# Properties predicted by machine learning (not simulated directly)

Ba2CoRuO6 in I4/mmm was studied in ML-r2SCAN+U, where its bulk modulus equals 142 GPa.

MoFe14Ge in Cmmm was studied in ML-r2SCAN, where its plasma frequency equals 3.38 eV.

Sc3In on ZnO(10-10) was studied in ML-r2SCAN, where its interface energy equals -6.30 J/m².

Within ML-r2SCAN with HSE06 band edges, lead at the bismuth position in roterbärite (BiCuPdSe3) (defect formation energy minimized over growth conditions) (remark: further charges may be stable) is found to have a formation energy with Fermi level in mid gap of 0.32 eV.

Within ML-RPBE, the (110) surface of Sr2AlVO5 in Ima2 is found to have an adsorption energy of N by RPBE of 0.07 eV.

Cs4Pt3O3(TeO3)2 in P31m (absolute temperature 300 K) was studied in ML-r2SCAN+U, where its isotopically pure lattice thermal conductivity equals 1.27 W/(m K).

the ML antimonene/HfSiS interface was studied in ML-r2SCAN+rVV10 with HSE06 band edges (remark: this method failed a lab check), where its electron barrier equals 1.22 eV.

Within ML-r2SCAN+rVV10, NaIrS2 in R-3m is found to have an estimated band gap of 1.48 eV.

Within ML-HSE06, Y2Co2NiAs7 in I4/mmm is found to have an estimated band gap of 0.00 eV.

K2I3 in R-3c was studied in ML-r2SCAN, where its energy of formation equals -1.30 eV/atom.

Pt2Ge on InAlAs2(001) was studied in ML-r2SCAN, where its interface energy equals 0.29 J/m².

Within ML-r2SCAN, amorphous Si66Zr34 oxynitride with 25% N (remark: a learned potential made the glass) is found to have a static dielectric constant of 9.9.

CuGe2Pd14Au7O32(01-1) surface in P1 was studied in ML-r2SCAN, where its surface energy equals 1.11 J/m2.

Within ML-r2SCAN with HSE06 band edges, Li on Zn's site in Pb8Zn(BO3)6 in R-3 (in the growth that favours it most) (remark: further charges may be stable) is found to have a formation energy with Fermi level in mid gap of -0.12 eV.

Within ML-r2SCAN, K2Zr3OF12 in R-3m is found to have a mean electron mass of 20.7 m_e.

Within ML-r2SCAN+U, NaScZnWO6 in P21 is found to have a bulk modulus of 146 GPa.

a HoTl(110) (Pm-3m)/YScO3(100) (Pnma) Schottky contact was studied in ML-r2SCAN+rVV10 with HSE06 band edges (remark: this method failed a lab check; 4f levels left out), where its electron barrier equals 1.77 eV.

Magnesium at the platinum position in BePt2S3 in I-4m2 (defect formation energy minimized over growth conditions) was studied in ML-r2SCAN+rVV10 with HSE06 band edges (remark: further charges may be stable), where its formation energy with Fermi level in mid gap equals 0.38 eV.

a-SiO2 with a La3Ni metal gate was studied in ML-r2SCAN (remark: a learned potential made the glass), where its unrelaxed work of separation equals 2.78 J/m².

MgSc6TcSi16O40(O2)4 in P1 was studied in ML-r2SCAN+rVV10, where its shear modulus equals 43.1 GPa.

La8SnBi2Te3 in C2/m was studied in ML-HSE06, where its estimated band gap equals 0.00 eV.

Pa-3 ZnSe2(100) on P63/mmc InSe(0001) was studied in ML-r2SCAN+rVV10 with HSE06 band edges, where its valence offset (film less substrate) equals 0.30 eV.

V3AlN in Cmcm was studied in ML-r2SCAN, where its bulk modulus equals 181 GPa.

Within ML-r2SCAN+rVV10, a-SrO-ZnO (35 mol% ZnO, balance SrO) (remark: a learned potential made the glass) is found to have a density of 4.77 g/cm³.